Estimated by a model fitted to DFT

P63/mmc Ti3Al(0001) on Fm-3m K2SiF6(111) by ML-predicted r2SCAN+rVV10 (remark: this method failed a lab check: work of separation) → W_sep 0.4 J/m2
AgGaTe2(110) [I-42d] grown on RbYS2(10-14) [R-3m] by ML-predicted r2SCAN+rVV10 → W_sep 0.4 J/m2
V2C(110) [Pbcn] grown on Ta5Si3(110) [I4/mcm] by ML-predicted r2SCAN+rVV10 → W_sep 5.2 J/m2
HfC(100) [Fm-3m] grown on HgIn(01-12) [R-3m] by ML-predicted r2SCAN+rVV10 → W_sep 1.3 J/m2
NbIr(100) [P4/mmm] grown on NaYS2(0001) [R-3m] by ML-predicted r2SCAN+rVV10 (remark: this method failed a lab check: work of separation) → W_sep 1 J/m2
BiOI(001) [P4/nmm] grown on BaMoO4(001) [I4_1/a] by ML-predicted r2SCAN+rVV10 → W_sep 0.3 J/m2
In(110) [I4/mmm] grown on Ru7B3(10-10) [P6_3mc] by ML-predicted r2SCAN+rVV10 → W_sep 2.8 J/m2
LaNi2(110) [Fd-3m] grown on Hf3AlN(010) [Cmcm] by ML-predicted r2SCAN+rVV10 → W_sep 3.6 J/m2
6H SiC(0001)A grown on ZrS2(0001) [P-3m1] by ML-predicted r2SCAN+rVV10 → W_sep 0.9 J/m2
K(100) [Im-3m] grown on IrSi(011) [Pnma] by ML-predicted r2SCAN+rVV10 → W_sep 1.4 J/m2
Im-3m Fe(100) on Fd-3m LaMg2(100) by ML-predicted r2SCAN+rVV10 → W_sep 2.6 J/m2
DyH2(111) [Fm-3m] grown on NbN(100) [Fm-3m] by ML-predicted r2SCAN+rVV10 → W_sep 2.1 J/m2
LaRu2(110) [Fd-3m] grown on Si3Ge(112) [P-4m2] [diamond structure (110)] by ML-predicted r2SCAN+rVV10 (remark: this method failed a lab check: work of separation) → W_sep 3.6 J/m2
Pna21 ZnSiN2(010) on Pca21 ZrO2(100) by ML-predicted r2SCAN+rVV10 → W_sep 2.9 J/m2
HfSiS(001) [P4/nmm] grown on Cr(110) [Im-3m] by ML-predicted r2SCAN+rVV10 → W_sep 1.9 J/m2
Pm-3m Ni3Ge(110) on Fm-3m SrF2(111) by ML-predicted r2SCAN+rVV10 (remark: this method failed a lab check: work of separation) → W_sep 0.9 J/m2
Ag(100) [Fm-3m] grown on CdSiAs2(110) [I-42d] by ML-predicted r2SCAN+rVV10 (remark: this method failed a lab check: work of separation) → W_sep 1.3 J/m2
LaS(100) [Fm-3m] grown on VH2(110) [Fm-3m] by ML-predicted r2SCAN+rVV10 → W_sep 1.4 J/m2
LiPd(10-11) [P-6m2] grown on Tl2PtCl6(110) [Fm-3m] by ML-predicted r2SCAN+rVV10 (remark: this method failed a lab check: work of separation) → W_sep 1.9 J/m2
Po(100) [Pm-3m] grown on Ag2O(110) [Pn-3m] by ML-predicted r2SCAN+rVV10 (remark: this method failed a lab check: work of separation) → W_sep 1.1 J/m2
Pt(110) [Fm-3m] grown on RbTmS2(10-14) [R-3m] by ML-predicted r2SCAN+rVV10 (remark: this method failed a lab check: work of separation) → W_sep 1.7 J/m2
RhTe(10-11) [P6_3/mmc] grown on NbN(10-10) [P-6m2] by ML-predicted r2SCAN+rVV10 → W_sep 1.2 J/m2
R-3m PtCoO2(11-20) on P63/mmc Co(10-10) by ML-predicted r2SCAN+rVV10 → W_sep 2.9 J/m2
ScRh3(100) [Pm-3m] grown on Sm2O2Te(102) [I4/mmm] by ML-predicted r2SCAN+rVV10 (remark: this method failed a lab check: work of separation) → W_sep 2 J/m2
Pbam Ti9Se2(010) on Im-3m V(100) by ML-predicted r2SCAN+rVV10 → W_sep 3.3 J/m2
TiB2(10-11) [P6/mmm] grown on YPd3(110) [Pm-3m] by ML-predicted r2SCAN+rVV10 → W_sep 3.5 J/m2
Pmmn Cu3Sn(021) on P6/mmm LaCu2(0001) by ML-predicted r2SCAN+rVV10 → W_sep 2.4 J/m2
Pb(110) [Fm-3m] grown on CdSe(110) [F-43m] by ML-predicted r2SCAN+rVV10 (remark: this method failed a lab check: work of separation) → W_sep 0.5 J/m2
Na(100) [Im-3m] grown on Ru2B3(10-10) [P6_3/mmc] by ML-predicted r2SCAN+rVV10 → W_sep 1.6 J/m2
LuIr2(110) [Fd-3m] grown on ZrW2(110) [Fd-3m] by ML-predicted r2SCAN+rVV10 → W_sep 6.2 J/m2
Fm-3m Cu(100) on Fd-3m C(110) by ML-predicted r2SCAN+rVV10 (remark: this method failed a lab check: work of separation) → W_sep 3.4 J/m2
Re(0001) [P6_3/mmc] grown on MgF2(100) [P4_2/mnm] by ML-predicted r2SCAN+rVV10 (remark: this method failed a lab check: work of separation) → W_sep 0.5 J/m2